ML estimates for possibly hypothetical materials.

According to ML-r2SCAN+rVV10, Nb6AuBi2 (space group P-62m) has a second-order elastic constant C11 of 208 GPa.

According to ML-r²SCAN, CaZnAl3 (space group I-4m2) has a second-order elastic constant C11 of 119 GPa.

At the ML-r²SCAN level, Y4PPt2Zn (space group R-3m) shows a second-order elastic constant C11 of 145 GPa.

At the ML-r2SCAN+rVV10 level, InCrTe2 (space group P-3m1) shows a second-order elastic constant C11 of 71 GPa.